Surrogate-model predictions

formula & space group & case & functional & remark & result \\
\hline
alpha-SnO & P4/nmm & 1NN complex of the Mn_i defect with an extra Na atom between lattice sites & ML-predicted HSE06 & shallow levels aren't counted & thermodynamic +3/+2 level above the valence band 0.13 eV \\
monoclinic HfO2 & - & Y on the Hf site beside P replacing a Hf atom & estimated HSE06 & shallow levels aren't counted & transition level for +1/0 relative to the VBM 0.58 eV \\